Surrogate-model predictions

m-HfO2, Y dopant on a Hf site adjacent to Li in an interstitial position (Y_Hf–Li_i) by ML-estimated HSE06 (remark: shallow levels aren't counted) => transition level above valence band (+1/0) 0.28 eV